Estimated by a model fitted to DFT

- P63/mmc Ti2AlC(0001) on Pm-3m TiTc(110): ML-predicted r²SCAN+rVV10 ideal work of separation (W_sep) 4.77 J/m^2
- Ca(001) on Nb2O5(110) (B-type pentoxide structure): ML-predicted r²SCAN+rVV10 (remark: this method failed a lab check: a work of adhesion's change between two substrates) separation work 2.31 J/m^2
- Ba₂ZrS₄ (001) on Rb₂SnCl₆ (100): ML-predicted r²SCAN+rVV10 ideal work of separation (W_sep) 0.25 J/m^2
- Lu (101̄0) on ZrTe (101̄1): ML-predicted r²SCAN+rVV10 ideal work of separation (W_sep) 2.48 J/m^2
- FeRh (110) on SrS (100): ML-predicted r²SCAN+rVV10 (remark: this method failed a lab check: work of separation) ideal work of separation (W_sep) 1.4 J/m^2
- WSe₂ (0001) on SrTe (100): ML-predicted r²SCAN+rVV10 ideal work of separation (W_sep) 0.31 J/m^2
- Al (111) on InTe (111): ML-predicted r²SCAN+rVV10 ideal work of separation (W_sep) 0.93 J/m^2
- Ag (111) coating on Ga₂O₃ (0001) (corundum structure): ML-predicted r²SCAN+rVV10 (remark: this method failed a lab check: a work of adhesion's change between two substrates) separation work 1 J/m^2
- Sr₄P₂O (101) on BaS₃ (100): ML-predicted r²SCAN+rVV10 ideal work of separation (W_sep) 0.92 J/m^2
- ErMg (111) on PrCd (100): ML-predicted r²SCAN+rVV10 ideal work of separation (W_sep) 2.06 J/m^2
- Au (100) on Nb₃B₄ (001): ML-predicted r²SCAN+rVV10 ideal work of separation (W_sep) 3.56 J/m^2
- AuZn (100) on CuGaSe₂ (110): ML-predicted r²SCAN+rVV10 (remark: this method failed a lab check: work of separation) ideal work of separation (W_sep) 1.23 J/m^2
- La₂BiO₂ (103) on RbTbS₂ (101̄4): ML-predicted r²SCAN+rVV10 (remark: this method failed a lab check: work of separation) ideal work of separation (W_sep) 1.1 J/m^2
- P-6m2 WC(10-11) on Pnma Ni2Ge(100): ML-predicted r²SCAN+rVV10 ideal work of separation (W_sep) 4.18 J/m^2
- HoTl (100) on ScSe (100): ML-predicted r²SCAN+rVV10 ideal work of separation (W_sep) 1.74 J/m^2
- Tb (101̄1) on Tm (0001): ML-predicted r²SCAN+rVV10 ideal work of separation (W_sep) 2.22 J/m^2
- NiAl (110) on Ni₂B (101): ML-predicted r²SCAN+rVV10 ideal work of separation (W_sep) 3.85 J/m^2
- AgMg (110) coating on Ca-terminated CaSnO₃ (010) (orthorhombic perovskite type): ML-predicted r²SCAN+rVV10 (remark: this method failed a lab check: a work of adhesion's change between two substrates) separation work 1.08 J/m^2
- CaCrO₄ (101) on ZnCO₃ (101̄4): ML-predicted r²SCAN+rVV10 ideal work of separation (W_sep) 0.67 J/m^2
- RuAl (110) coating on LaScO₃ (100) (orthorhombic perovskite type): ML-predicted r²SCAN+rVV10 (remark: this method failed a lab check: a work of adhesion's change between two substrates) separation work 1.6 J/m^2
- Sn (110) on GaSb (110): ML-predicted r²SCAN+rVV10 (remark: this method failed a lab check: work of separation) ideal work of separation (W_sep) 0.95 J/m^2
- CoGe (110) on Sb₂TeSe₂ (0001): ML-predicted r²SCAN+rVV10 (remark: this method failed a lab check: work of separation) ideal work of separation (W_sep) 1.14 J/m^2
- Pm-3m NiAl(110) on P4/nmm BaHI(001): ML-predicted r²SCAN+rVV10 (remark: this method failed a lab check: work of separation) ideal work of separation (W_sep) 0.26 J/m^2
- Pm-3m LaB6(111) on Pnnm FeAs2(001): ML-predicted r²SCAN+rVV10 (remark: this method failed a lab check: work of separation) ideal work of separation (W_sep) 1.9 J/m^2
- MoB₂ (101̄1) on YGe₃ (001): ML-predicted r²SCAN+rVV10 ideal work of separation (W_sep) 3.22 J/m^2
- Fm-3m Co(110) on Pnnm CrB4(001): ML-predicted r²SCAN+rVV10 ideal work of separation (W_sep) 4.18 J/m^2
- I41/amd Mo2N(001) on P63/mmc ZrNi3(10-10): ML-predicted r²SCAN+rVV10 ideal work of separation (W_sep) 3.8 J/m^2
- Sr (111) coating on N-terminated Ti₃AlN (111) (antiperovskite type): ML-predicted r²SCAN+rVV10 (remark: this method has passed no lab check, and failed one on pairs that react) separation work 1.83 J/m^2
- Pb (111) coating on SrMoO₃ (110) (cubic perovskite type): ML-predicted r²SCAN+rVV10 (remark: this method has passed no lab check, and failed one on pairs that react) separation work 0.76 J/m^2
- Ti₅Se₄ (100) on SrCaSn (100): ML-predicted r²SCAN+rVV10 (remark: this method failed a lab check: work of separation) ideal work of separation (W_sep) 0.97 J/m^2
- P63/mmc NbSe2(0001) on Fm-3m ErAs(100): ML-predicted r²SCAN+rVV10 ideal work of separation (W_sep) 0.81 J/m^2
- Ti₃AlC (111) on MoSe₂ (0001): ML-predicted r²SCAN+rVV10 (remark: this method failed a lab check: work of separation) ideal work of separation (W_sep) 1.5 J/m^2